Machine-learning estimates, not calculations

## zircon-type hafnium orthosilicate, N–Mn complex (N_O–Mn_Hf)
ML-predicted HSE06 hybrid DFT results
remark: shallow levels aren't counted
trap level Et − Ev (3+/+): 1.25 eV

## 3C-silicon carbide, Cr–C complex (Cr_i–C_Si)
estimated HSE06 hybrid DFT results
complex binding energy for C_Si^× + Cr_i^••• -> (C_Si–Cr_i)^••• (positive means attraction): 1.86 eV

## ZrN (space group Fm-3m), As migration by the vacancy mechanism, rock-salt, on Zr's site, paired with a vacancy of Zr
ML-estimated r2SCAN meta-GGA results
migration barrier: 3.04 eV

## zinc-blende cadmium telluride, N–C complex (N_Te–C_Cd)
ML-predicted HSE06 hybrid DFT results
remark: shallow levels aren't counted
trap level Et − Ev (+/−): 1.12 eV

## 2H-tungsten diselenide, O–Na complex (O_Se–Na_W)
ML-predicted HSE06 hybrid DFT results
complex binding energy for Na_W^× + O_Se^× -> (Na_W–O_Se)^× (positive means attraction): 1.15 eV

## ZB gallium(III) arsenide, In–Fe complex (In_Ga–Fe_Ga)
surrogate HSE06 hybrid DFT results
complex binding energy for neutral defects (positive means attraction): 0.04 eV

## hexagonal lanthanum(III) oxide, N–C complex (N_i–C_i)
ML-predicted HSE06 hybrid DFT results
remark: shallow levels aren't counted
trap depth Ec − Et (+/−): 1.96 eV

## carbon (space group Fd-3m), Pd–N complex (Pd_C–N_C)
estimated HSE06 hybrid DFT results
remark: shallow levels aren't counted
trap level Et − Ev (+/0): 1.63 eV

## BN (space group F-43m), Sc on B's site next to Zn on B's site
ML-HSE06 hybrid DFT results
complex binding energy for Sc_B^× + Zn_B^× -> (Sc_B–Zn_B)^× (positive means attraction): 0.22 eV

## α-aluminium oxide, H–W complex (H_i–W_Al)
ML-predicted HSE06 hybrid DFT results
remark: shallow levels aren't counted
trap level Et − Ev (2−/3−): 8.08 eV

## SnO (space group P4/nmm), Br migration by the interstitial mechanism, tetragonal, charge -1
surrogate HSE06 hybrid DFT results
migration barrier: 0.29 eV

## bixbyite indium sesquioxide (space group Ia-3), Cu–Si complex (Cu_i–Si_In)
surrogate HSE06 hybrid DFT results
complex binding energy for Fermi level at the host's own trapped hole's level (positive means attraction): -1.17 eV